Task: estimate the ML-HSE06 hybrid DFT result for Sn3CdMg2P6 in P212121.
Answer: predicted band gap 1.86 eV

Task: estimate the ML-HSE06 hybrid DFT result for Sc2Hf2Si2PN in P-31m.
Answer: predicted band gap 0.00 eV

Task: estimate the ML-HSE06 hybrid DFT result for WCa2Ba2O6 in I23.
Answer: predicted band gap 1.20 eV

Q: What does ML-DD-RSH-CAM with spin-orbit coupling give for LaBi3As4O16 in P-4?
A: The predicted band gap is 5.33 eV.

Task: estimate the ML-HSE06 hybrid DFT result for CdZn7Sb12O38 in C2.
Answer: predicted band gap 2.83 eV

Q: What does ML-HSE06 hybrid DFT give for AuNaCs2H6 in P-3m1?
A: The predicted band gap is 3.64 eV.

Q: What does ML-DD-r2SCANH with spin-orbit coupling give for SrH2O in Pnma?
A: The predicted band gap is 6.95 eV.

Q: What does ML-HSE06 hybrid DFT give for Ag3Co4Fe2La2Li3S16 in P-1?
A: The predicted band gap is 0.15 eV.

Task: estimate the ML-HSE06 hybrid DFT result for CoZnSrF6 in P41.
Answer: predicted band gap 5.10 eV

Task: estimate the ML-GW (G0W0 from HSE06) result for CaSb2Te4 in R3m.
Answer: predicted band gap 0.82 eV

Q: What does ML-G0W0 with spin-orbit coupling give for Al3SbP2 in Cmc21?
A: The predicted band gap is 2.30 eV.

Task: estimate the ML-HSE06 hybrid DFT result for TmWO4Cl in P-1 (remark: 4f levels left out).
Answer: predicted band gap 4.69 eV